These calculated values have been blurred a little, so none is exact

We ran approximate HSE06 on F in place of one O atom paired with substitutional N on the O sublattice in bixbyite Sc2O3 (remark: the host may rearrange around F_O–N_O(+5)) and found that its binding energy (Fermi level at the host's own trapped hole's level) is -0.74 eV.

We ran approximate HSE06 on the F_Te-V_Cd pair in zinc-blende CdTe and found that its binding energy for all-neutral constituents is 2.06 eV.

We ran approximate HSE06 on Sn on Hf's site next to interstitial N in monoclinic HfO2 (remark: N_i can rearrange into a lower defect) and found that its charge-neutral pair binding energy is 0.96 eV.

When Mg substituting for Ga and interstitial Li on neighbouring sites in zinc-blende GaAs in F-43m is calculated with approximate HSE06, the binding energy, neutral complex from neutral partners is 1.7 eV.

When substitutional Si on the B site with a single N atom replacing B as its nearest neighbour in h-BN is calculated with approximate HSE06 (remark: the host may rearrange around N_B–Si_B(-1)), the pair binding energy (N_B(0) + Si_B(-1) → N_B–Si_B(-1)) is 1.67 eV.

When germanium substituting for aluminum paired with sulfur on the nitrogen site in wurtzite AlN in P63mc is calculated with approximate HSE06, the energy released by the reaction Ge_Al(+1) + S_N(+1) → Ge_Al–S_N(+2) is -1.09 eV.

We ran approximate HSE06 on the 1NN complex of the Mg-on-In substitution with the In monovacancy in cubic In2O3 and found that its binding energy (positive if they attract) (between neutral defects) is 1.19 eV.

We ran approximate HSE06 on a complex of a vacant Mo site and a vacant S site in 2H-MoS2 and found that its fixed-charge binding energy (q = 0) is 2.43 eV.

We ran approximate HSE06 on Mg occupying one Zr site and the C_O substitutional defect on neighbouring sites in monoclinic ZrO2 and found that its charge-neutral pair binding energy is 4.84 eV.

We ran approximate HSE06 on one C atom in place of a host Si atom and one Fe atom in an interstitial position on neighbouring sites in diamond cubic Si in Fd-3m and found that its binding energy of the 0 complex is -0.3 eV.

When the Al_Si-C_Si complex in 4H-SiC is calculated with approximate HSE06, the equilibrium binding energy at the valence band's top is 0.49 eV.

When C on As's site next to interstitial H in zinc-blende AlAs is calculated with approximate HSE06, the neutral complex dissociation energy is 2.88 eV.